## LaCO<sub>3</sub> (space group P1)
ML-DFT (r2SCAN) results
hole mass: 2.76 m_e

## RbPuCl<sub>6</sub> (space group P-31c)
ML-r²SCAN+rVV10 results
energy of formation: -1.95 eV/atom

## amorphous 58Al<sub>2</sub>O<sub>3</sub>–42La<sub>2</sub>O<sub>3</sub> (mol%)
ML-r²SCAN+rVV10 results
remark: a learned potential made the glass
Young's modulus: 98 GPa

## a-Fe<sub>56</sub>Hf<sub>20</sub>As<sub>24</sub>
ML-DFT (r2SCAN) results
remark: a learned potential made the glass
density: 9.46 g/cm³

## CsCaGe3AsS7 (space group P4/mmm), (112) surface
ML-r²SCAN+rVV10 results
surface energy: 0.37 J/m2

## LaPt<sub>2</sub>In<sub>3</sub> (space group P6/mmm)
ML-DFT (r2SCAN) results
estimated band gap: 0.00 eV

## LaRu<sub>2</sub> (100)/calcium titanate (100)
ML-r²SCAN+rVV10 with HSE06 band edges results
remark: this method failed a lab check
electron barrier: 0.21 eV

## film of crystalline Al<sub>3</sub>Cu on amorphous zirconia
ML-DFT (r2SCAN) results
remark: a learned potential made the glass; this method failed a lab check
effective work function: 3.58 eV